ML-r2SCAN+rVV10 shifted to the HSE06 gap gives KCd2Cl5 [Cmcm, #63] an index of refraction n for 589 nm light of 1.79.
ML-r2SCAN+rVV10 shifted to the HSE06 gap predicts that Cs2AuI5 [P-62c] has an index of refraction n for 589 nm light of 1.60.
ML-r2SCAN shifted to the HSE06 gap predicts that Na3Ca2SbO6 [C2/m, #12] has an index of refraction n for 589 nm light of 1.77.
ML-r2SCAN shifted to the HSE06 gap gives LaAg3Se3 [R-3, #148] an index of refraction n for 589 nm light of 3.23.